# Surrogate-model predictions for materials that may not exist (not calculations)

ML-r²SCAN predicts that TaCo4In3 (space group P4/mmm) has a crystallographic density D_x of 10.6 g/cc. ML-r²SCAN gives SrCrHfO6 (space group P21/m) a crystallographic density D_x of 5.41 g/cc. ML-r2SCAN+rVV10 predicts that Si14H32Cl8Fe2N4S6 (space group P-1) has a crystallographic density D_x of 1.72 g/cc. ML-r²SCAN gives AlIrSn (space group Pnma) a crystallographic density D_x of 10.2 g/cc. ML-r2SCAN+rVV10 gives C17H13ClO (space group P-1) a crystallographic density D_x of 1.43 g/cc. ML-r²SCAN gives Ag3In2O4 (space group R-3m) a crystallographic density D_x of 7.81 g/cc. ML-GGA-PBEsol gives Li4CeIn2Pt4 (space group P2/m) a crystallographic density D_x of 10.5 g/cc. ML-r²SCAN gives NaCaTa2O6 (space group R32) a crystallographic density D_x of 7.12 g/cc. ML-r2SCAN+rVV10 predicts that Bi(IO3)(CrO4) (space group P2_1/c) has a crystallographic density D_x of 6.02 g/cc. ML-r2SCAN+rVV10 gives Na7CuSi8O8N8 (space group P1) a crystallographic density D_x of 3.12 g/cc. ML-r²SCAN gives MgAl3ZnCr (space group P-3m1) a crystallographic density D_x of 3.71 g/cc. ML-HSEsol predicts that Mn27Cd8PoTe36 (space group Pm) has a crystallographic density D_x of 5.45 g/cc. ML-r²SCAN gives Cd(BF4)2 (space group P-1) a crystallographic density D_x of 3.53 g/cc. ML-r²SCAN predicts that LaRhCuGe2 (space group P1) has a crystallographic density D_x of 8.03 g/cc. ML-r²SCAN gives ordered Hg0.2Zn0.8SiAs2 (space group P1) a crystallographic density D_x of 5.13 g/cc. ML-r²SCAN predicts that Ti4TaC3N2 (space group I4/mmm) has a crystallographic density D_x of 7.23 g/cc. ML-r²SCAN predicts that F4Pt2AlMn (space group P-4m2) has a crystallographic density D_x of 8.37 g/cc. ML-r²SCAN predicts that K3Cu4Ag2Bi6 (space group P2/m) has a crystallographic density D_x of 7.58 g/cc. ML-r2SCAN+U predicts that Sr2Ti3O8 (space group C2/m) has a crystallographic density D_x of 4.27 g/cc. ML-r2SCAN+rVV10 predicts that ordered Mg0.0625Zn0.5Cd0.4375Se0.5S0.5 (space group P31m) has a crystallographic density D_x of 4.90 g/cc. ML-r²SCAN predicts that Ti5Ni16Pd4W3 (space group Amm2) has a crystallographic density D_x of 10.4 g/cc. ML-r2SCAN+U predicts that ordered Rb1.5K0.5FeO4 (space group P-3m1) has a crystallographic density D_x of 3.53 g/cc. ML-r²SCAN predicts that CrPd6Ga (space group Fm-3m) has a crystallographic density D_x of 10.7 g/cc. ML-r²SCAN predicts that ordered K1.5Na0.5ZnSn (space group Pm) has a crystallographic density D_x of 3.17 g/cc.